Machine-learning estimates, not calculations

1. cubic CoAl(100) on top of trigonal Ta$_{2}$N(0001): estimated r2SCAN+rVV10 interface separation energy 6.31 J/m2